Approximate values: calculated results with some random noise added.

Result for a crystalline NbW gate electrode on a-Al2O3 (remark: a learned potential made the glass), approximate r2SCAN meta-GGA level, unrelaxed W_sep: 2.7 J m⁻².
In this work, the unrelaxed W_sep for crystalline RuW on amorphous HfO2 with 7 O/nm² between them (remark: a learned potential made the glass) at the approximate r2SCAN meta-GGA level is about 1.83 J m⁻².
With exchange and correlation described by approximate r2SCAN+rVV10, the unrelaxed work of adhesion for the Al(110)–monolayer MoSSe (Se side down) interface is 1.2 J m⁻².
[approximate r2SCAN meta-GGA] The unrelaxed W_sep for a Co3Fe gate electrode on a-HfO2 (remark: a learned potential made the glass) is about 2.04 J m⁻².
According to approximate r2SCAN meta-GGA, the unrelaxed W_sep for a crystalline IrNb gate electrode on a-Al2O3, interfacial oxygen 7 nm⁻² (remark: a learned potential made the glass) equals about 2.41 J m⁻².
The predicted unrelaxed W_sep for an InNi gate electrode on a-HfO2 (remark: a learned potential made the glass), using approximate r2SCAN meta-GGA, is about 0.61 J m⁻².
[approximate r2SCAN meta-GGA] The unrelaxed W_sep for a crystalline HfZr gate electrode on a-Al2O3, interfacial oxygen 2 nm⁻² (remark: a learned potential made the glass) is 3.21 J m⁻².
Evaluating the unrelaxed W_sep for crystalline AlRu on amorphous Al2O3 (remark: a learned potential made the glass) with approximate r2SCAN meta-GGA gives about 2.38 J m⁻².
With the approximate r2SCAN meta-GGA functional, the unrelaxed W_sep for a crystalline Ta3Pb gate electrode on a-Al2O3, interfacial oxygen 7 nm⁻² (remark: a learned potential made the glass) works out to 1.93 J m⁻².
Using approximate r2SCAN meta-GGA, we find that the unrelaxed W_sep for Ag3Mo on amorphous HfO2 (remark: a learned potential made the glass) is 0.44 J m⁻².
Entry for the Pd(111)–monolayer MoSe2 interface: approximate r2SCAN+rVV10 unrelaxed work of adhesion = 2.08 J m⁻².
Evaluating the unrelaxed W_sep for crystalline Ni3W on amorphous ZrO2 with 4.5 O/nm² between them (remark: a learned potential made the glass) with approximate r2SCAN meta-GGA gives about 2.8 J m⁻².
